{"formula": "melt-quenched amorphous Te-Si-Ga (26 at.% Si and 5 at.% Ga, balance Te)", "xc": "ML-r2SCAN+rVV10", "remark": "a learned potential made the glass", "average number of nearest neighbors per atom": 2.7}
{"formula": "a-Co-B-Hf (14 at.% B and 13 at.% Hf, balance Co)", "xc": "ML-r2SCAN", "remark": "a learned potential made the glass", "average number of nearest neighbors per atom": 12.1}
{"formula": "melt-quenched amorphous Se-In-Si (13 at.% In and 12 at.% Si, balance Se)", "xc": "ML-r2SCAN+rVV10", "remark": "a learned potential made the glass", "average number of nearest neighbors per atom": 2.7}
{"formula": "melt-quenched amorphous As-Se (35 at.% Se, balance As)", "xc": "ML-r2SCAN+rVV10", "remark": "a learned potential made the glass", "average number of nearest neighbors per atom": 2.6}
{"formula": "melt-quenched amorphous S-Te-Ge (37 at.% Te and 16 at.% Ge, balance S)", "xc": "ML-r2SCAN+rVV10", "remark": "a learned potential made the glass", "average number of nearest neighbors per atom": 2.4}
{"formula": "melt-quenched amorphous Te-Se-Ge-Ag (32 at.% Se, 11 at.% Ge and 10 at.% Ag, balance Te)", "xc": "ML-r2SCAN+rVV10", "remark": "a learned potential made the glass", "average number of nearest neighbors per atom": 2.9}
{"formula": "a-Fe-Si-Zr (30 at.% Si and 18 at.% Zr, balance Fe)", "xc": "ML-r2SCAN", "remark": "a learned potential made the glass", "average number of nearest neighbors per atom": 12.0}
{"formula": "amorphous Co59B41", "xc": "ML-r2SCAN", "remark": "a learned potential made the glass", "average number of nearest neighbors per atom": 11.5}